Machine-learning estimates, not calculations

formula  symmetry  case  theory  remark  result
bixbyite In2O3  -  P on O's site next to interstitial H  estimated HSE06  -  binding energy for E_F pinned at the host's own trapped hole's level -1.41 eV
α-quartz SiO2  -  extra, interstitial H atom paired with a Li interstitial  ML-HSE06  shallow levels aren't counted  E_C − ε(+2/0) 4.19 eV
GaN  P63mc  Ag migration by the interstitial mechanism, wurtzite, charge +1  ML-HSE06  -  migration barrier 0.83 eV
Sc2O3  Ia-3  interstitial C atoms [+2], bixbyite  ML-r2SCAN  -  rate-limiting migration barrier 1.67 eV
zinc-blende ZnTe  -  diffusing P interstitials, q = -1  ML-estimated HSE06  -  migration energy 0.75 eV
ZrO2  P21/c, No. 14  vanadium hopping between interstitial positions, monoclinic, 5+ charge state  ML-predicted DFT-r2SCAN  -  migration barrier 2.01 eV
sinoite (Si2N2O)  -  C on Si's site next to K on Si's site  estimated HSE06  shallow levels aren't counted  transition level above valence band (-1/-2) 2.8 eV
diamond-cubic Ge  Fd-3m  Te substituting for Ge paired with a Zr atom occupying a Ge site  ML-predicted HSE06  shallow levels aren't counted  transition level below conduction band (+2/0) 0.02 eV
W  -  Re_W–V_W complex, bcc  surrogate r2SCAN  -  diffusion barrier 2.04 eV
Y2O3  Ia-3  As_O with a neighbouring V_O, q = -1, bixbyite  ML-r2SCAN  -  rate-limiting migration barrier 2.96 eV
4H-SiC  -  Fe in place of one C atom paired with a Li interstitial  surrogate HSE06  shallow levels aren't counted  transition level above valence band (+3/+2) 0.22 eV
Si-I  -  first-neighbour pair formed by B substituting for Si and the Ga-on-Si substitution  ML-HSE06  shallow levels aren't counted  transition level for -1/-2 relative to the VBM 0.44 eV